bilayer TeWS₄ | ML-r2SCAN+rVV10 (remark: this method failed a lab check) | separation work 0.304 J m-2
La₂Ir₄Si₃Ge [P4̄m2, no. 115] | ML-r2SCAN meta-GGA | plasma energy ħω_p 3.81 eV